Learned estimates of DFT results for materials that may not exist:

cubic IrAs3 (110) grown on cubic NdSe (100) by ML-r2SCAN+rVV10 (remark: this method failed a lab check) -> work of separation (WoS) 1.9 J m-2
monoclinic Cu2SiSe3 (010) grown on tetragonal ZrGeO4 (112) by ML-r2SCAN+rVV10 (remark: this method failed a lab check) -> work of separation (WoS) 1.4 J m-2
cubic Ni (110) grown on tetragonal ZnSnP2 (110), coincidence cell 2 by ML-r2SCAN+rVV10 (remark: this method failed a lab check) -> work of separation (WoS) 3.3 J m-2
Pm-3m TbMg(100) on Pnnm FeP2(010) by ML-r2SCAN+rVV10 (remark: this method failed a lab check) -> work of separation (WoS) 3.3 J m-2
hexagonal Mg (0001) grown on orthorhombic CuSe2 (101) by ML-r2SCAN+rVV10 (remark: this method failed a lab check) -> work of separation (WoS) 2.2 J m-2
tetragonal MgGeAs2 (001) grown on rhombohedral Ga2O3 (01-12) by ML-r2SCAN+rVV10 (remark: this method failed a lab check) -> work of separation (WoS) 1.3 J m-2
orthorhombic CaTiO3 (100) grown on rhombohedral Sb2Te3 (0001) by ML-r2SCAN+rVV10 (remark: this method failed a lab check) -> work of separation (WoS) 0.3 J m-2
tetragonal W5Si3 (110) grown on W (100) [Im-3m], coincidence cell 2 by ML-r2SCAN+rVV10 (remark: this method failed a lab check) -> work of separation (WoS) 6.0 J m-2
Fm-3m Ag(111) on Pm-3m LaZn(111) by ML-r2SCAN+rVV10 (remark: this method failed a lab check) -> work of separation (WoS) 2.1 J m-2
cubic Rb2PbCl6 (111) grown on orthorhombic ScAlN2 (010) [wurtzite (10-10)] by ML-r2SCAN+rVV10 (remark: this method failed a lab check) -> work of separation (WoS) 1.5 J m-2
orthorhombic CaCl2 (010) grown on tetragonal ZnSiAs2 (101) by ML-r2SCAN+rVV10 (remark: this method failed a lab check) -> work of separation (WoS) 0.4 J m-2
hexagonal YSi2 (11-20) grown on rhombohedral RbDyO2 (0001), coincidence cell 2 by ML-r2SCAN+rVV10 (remark: this method failed a lab check) -> work of separation (WoS) 0.3 J m-2